{"formula": "ErTmAu2", "sg": "P63/mmc", "xc": "ML-r2SCAN", "remark": "4f levels left out", "predicted band gap [eV]": 0.00}